Properties predicted by machine learning for real and hypothetical materials (not simulated directly):

ML-r2SCAN run on In2Y5 [C2/c], (31-2) face finished: surface energy = 1.04 J/m2
ML-r2SCAN run on Ag2Mg4ScAlS8 [Cmmm], at 300 K finished: isotopically pure lattice thermal conductivity = 1.82 W/(m K)
ML-r2SCAN+rVV10 run on CoCs4F6 [R-3c], Cs–Co antisite pair, charge: 0 finished: energy to exchange two nearby atoms = 1.89 eV
ML-r2SCAN with HSE06 band edges run on LaCu2 on an AlGaAs2(110) substrate (remark: this method failed a lab check) finished: electron barrier = 0.78 eV
ML-r2SCAN+rVV10 run on Al3Sc(111) deposited on Si3N4(0001) (β-silicon nitride structure) (remark: this method failed a lab check) finished: work of separation = 1.98 J/m²
ML-r2SCAN and r2SCAN+rVV10 run on Ga2Te5 (digallium pentatelluride) [I4/m] finished: static permittivity = 24.4
ML-r2SCAN+rVV10 run on CsSb3S4 [P63mc] finished: mean lattice thermal conductivity with one isotope of each element at 300 K by the Boltzmann equation in r2SCAN = 0.62 W/(m K)
ML-r2SCAN run on Ga2RhMg8 [C2/m], (001) face finished: work function = 3.56 eV
ML-r2SCAN+D3 run on non-crystalline Se0.49Te0.3Si0.13Ge0.08 (remark: a learned potential made the glass) finished: estimated gap without tail states = 1.43 eV
ML-HSE06 + SOC run on Cd0.5625Hg0.4375S/CdSe0.3125S0.6875 heterojunction, coherently strained to (001)-oriented In0.5Al0.5Sb (remark: this method failed a lab check) finished: electron barrier from the first layer into the second = 0.50 eV
ML-HSE06, on the structure from r2SCAN+U run on Li2CuTi3O8 [P31c] finished: electronic permittivity = 4.58
ML-r2SCAN run on K5CsF6 [C2/m] finished: estimated band gap = 6.77 eV